Formula; Symmetry; Functional; 589 nm absorption coefficient due to k-conserving transitions [per μm]
TlSnVBr6; P312; ML-r2SCAN+U+rVV10 shifted to the HSE06 gap; 6.3
RaTeO₃; R3c; ML-r2SCAN shifted to the HSE06 gap; 0.0
ordered RaSe₀.₅S₀.₅; R-3m; ML-r2SCAN+rVV10 shifted to the HSE06 gap; 0.0
Cs2RbEuH3Br3; P2/m; ML-r2SCAN+rVV10 shifted to the HSE06 gap; 0.0
Ba₃ZnO₄; R-3c; ML-r2SCAN shifted to the HSE06 gap; 0.0
CsNa₂TlHfO₄; Ima2; ML-r2SCAN+rVV10 shifted to the HSE06 gap; 0.0
LiHg₂ScSe₄; P2/m; ML-r2SCAN shifted to the HSE06 gap; 3.1
Ga₂H₉C₈ClO₅; Pnma; ML-r2SCAN+rVV10 shifted to the HSE06 gap; 0.0